Estimated by a model fitted to DFT

crystal, space group, system, functional, result
α-gallium(III) nitride, -, Be-Co pair (Be_Ga–Co_i), estimated DFT-HSE06, binding energy of the complex (energy released on pairing) for Fermi level at the valence band maximum 1.97 eV
monoclinic hafnia, -, In-vacancy pair (In_Hf–Va_Hf), surrogate DFT-HSE06, binding energy of the complex (energy released on pairing) for neutral pair from neutral constituents 0.8 eV
alpha-quartz SiO2, P3221, B on Si's site next to P on O's site, surrogate DFT-HSE06, binding energy of the complex (energy released on pairing) for neutral pair from neutral constituents 3.76 eV